TiLa2Rh (No. 63) | ML-r2SCAN meta-GGA | L*: 79.8
ordered Ta1.5Nb1.5Si (No. 25) | ML-r2SCAN meta-GGA | L*: 79.8
Y2Au4IrAs3 (No. 115) | ML-r2SCAN meta-GGA | L*: 76.0
La2PtGa (No. 38) | ML-r2SCAN meta-GGA | L*: 78.2
Nb2IrP (Amm2) | ML-r2SCAN meta-GGA | L*: 80.0
SrAg2Bi3 (No. 191) | ML-r2SCAN meta-GGA | L*: 81.7
Ca7Y12Sn13Pd9 (No. 166) | ML-r2SCAN meta-GGA | L*: 74.6
Ti3CoPd2C2 (No. 156) | ML-r2SCAN meta-GGA | L*: 76.8
Mn8O (I4/mmm) | ML-r2SCAN meta-GGA | L*: 70.6
La3Rh8Bi (No. 160) | ML-r2SCAN meta-GGA | L*: 80.6
TiNb4Co5 (No. 123) | ML-r2SCAN meta-GGA | L*: 77.3
YIr5P (No. 123) | ML-r2SCAN meta-GGA | L*: 77.9